Estimates, from a fitted model

ML-estimated Debye temperature [K]
Zr3Fe2: 300
LaHg3: 140
EuNiMg2 [Cmcm]: 230
Fe8Re2Mo4: 420
Mn5Zn8Se16: 220
CaCo3Ru4O12: 510
CdIn4As4S: 230
HgSc2O4: 370
Ti3Al0.39Ga0.61 [P63/mmc]: 460
Mg2Ga2S5: 330
Ta4CoAs: 310
La2TiVS6: 310
TaMn2FeS6: 300
Eu3In15Fe2: 190
Pd0.62Au0.38Se2: 190
LaCoGa5: 360
Sc1.39Nb0.61AlC: 570
TbZrAl: 280
SrB12Sb4: 510
Mg4SmTi [F-43m]: 300
La2CoPtS6: 280
GdTm3C3: 300
ZnHfSb: 280
Hf4CuSi3.68Al0.32: 400
KPb4: 110
CoGeF6: 390
BePd2Sn: 260
Sm2CoGa12 [P4/nbm]: 300
Sr2FePb2S6O: 210
Ta2Ir3Mg2: 290
LaPtPb4: 150
Zr2In8Rh: 230